Surrogate-model predictions

Fm-3m Pt(111)/I4/mcm Pt3Ge(211) interface by surrogate r2SCAN+rVV10 → work of separation 3.31 J/m²
Fm-3m Cu(111)/R-3m MgCN2(01-12) interface by surrogate r2SCAN+rVV10 (remark: this method failed a lab check: work of separation) → work of separation 0.63 J/m²
Cmcm FeAl6(001) on Fm-3m GeTe(111) by surrogate r2SCAN+rVV10 (remark: this method failed a lab check: work of separation) → work of separation 1.43 J/m²
P63/mmc Ti(0001) on Pm-3m TbZn(110) by surrogate r2SCAN+rVV10 → work of separation 3.1 J/m²
P4/mbm RbAlF4(001) on I41/a CaMoO4(001) by surrogate r2SCAN+rVV10 → work of separation 0.22 J/m²
P-3m1 Ni2In3(01-11)/Fd-3m TiW(110) [bcc (110)] interface by surrogate r2SCAN+rVV10 → work of separation 3.2 J/m²
Pm-3m Pd3Sn(110)/P63/mmc Ti2AlC(0001) interface by surrogate r2SCAN+rVV10 → work of separation 4.38 J/m²
Fdd2 PtF4(010)/I41/amd ScPO4(110) interface by surrogate r2SCAN+rVV10 → work of separation 0.92 J/m²
Pn-3m Cu2O(110) on Cc Cu2GeS3(010) by surrogate r2SCAN+rVV10 → work of separation 1.22 J/m²
C2/m TaTe2(20-1) on Ibam SiS2(100) by surrogate r2SCAN+rVV10 (remark: this method failed a lab check: work of separation) → work of separation 0.16 J/m²
F-43m InP(110)/Pmc21 InGaN2(100) [wurtzite (11-20)] interface by surrogate r2SCAN+rVV10 → work of separation 1.55 J/m²
Fm-3m PaN(111) on P6/mmm TiB2(10-12) by surrogate r2SCAN+rVV10 → work of separation 3.67 J/m²
Pnma TiB(001)/Fm-3m Al(110) interface by surrogate r2SCAN+rVV10 → work of separation 3.37 J/m²
I4/mmm NbPd3(112)/P63/mmc Ti(10-10) interface by surrogate r2SCAN+rVV10 → work of separation 4.3 J/m²
Cmcm Hf3AlN(001)/Fm-3m NaF(100) interface by surrogate r2SCAN+rVV10 (remark: this method failed a lab check: work of separation) → work of separation 0.82 J/m²
Fm-3m Cu(100)/Pnma TlAgTe(100) interface by surrogate r2SCAN+rVV10 (remark: this method failed a lab check: work of separation) → work of separation 1.35 J/m²